Neural-network predictions for known or invented materials (not simulated directly):

Calculations on tetragonal YAlSn$_2$ (P4/mmm) with ML-DFT-r2SCAN yield a reflectivity at 633 nm of 71 %.

Calculations on orthorhombic (NH$_4$)$_2$Cr(NH$_3$)Cl$_5$ (Pnma) with ML-r2SCAN+U+rVV10 shifted to the HSE06 gap yield a refractive index at 589 nm of 1.7.

With ML-DFT-r2SCAN, we obtain for trigonal Ir$_2$In$_3$ (P-3m1) a vibrational Helmholtz free energy at 1000 K of -480 meV/atom.

Calculations on triclinic Sr$_4$Ca$_3$La$_2$Ni$_3$O$_{13}$ (P-1) with ML-r2SCAN shifted to the HSE06 gap yield a n$_∞$ of 2.0.